Surrogate-model predictions

* AgMg(110)/YSi(010): ML-r²SCAN+rVV10 (remark: this method has passed no lab check, and failed one on pairs that react) W_sep 1.54 J/m²
* R-3c LaCuO3(11-20) on Im-3m Ta(110): ML-r²SCAN+rVV10 W_sep 5.9 J/m²
* tetragonal Cu2ZnSiTe4(001) on a tetragonal Ba2CaWO6(110) substrate: ML-r²SCAN+rVV10 W_sep 1.03 J/m²
* C15 ScNi2(110) on a cubic LaCd(111) substrate: ML-r²SCAN+rVV10 W_sep 2.83 J/m²
* CsCl-type LiTl(111) on a rhombohedral Sb(0001) substrate: ML-r²SCAN+rVV10 W_sep 0.72 J/m²
* rhombohedral MoS2(0001) on a tetragonal ThOS(001) substrate: ML-r²SCAN+rVV10 W_sep 0.32 J/m²
* cubic PbSe(111) on a cubic InAs(111)A substrate: ML-r²SCAN+rVV10 W_sep 0.68 J/m²
* WC-type MoP(10-11) on a tetragonal Cs2HgO2(001) substrate: ML-r²SCAN+rVV10 (remark: this method failed a lab check: work of separation) W_sep 0.58 J/m²
* tetragonal Ti5Te4(110) on an orthorhombic Ca2Ge(001) substrate: ML-r²SCAN+rVV10 (remark: this method failed a lab check: work of separation) W_sep 0.78 J/m²
* Be(0001)/PbF2(110): ML-r²SCAN+rVV10 (remark: this method failed a lab check: a work of adhesion's change between two substrates) W_sep 0.42 J/m²
* tetragonal Hf3Si2(110) on a monoclinic ZrS3(001) substrate: ML-r²SCAN+rVV10 (remark: this method failed a lab check: work of separation) W_sep 4.36 J/m²
* I41/amd YSi2(001) on Fm-3m TbTe(100): ML-r²SCAN+rVV10 W_sep 1.03 J/m²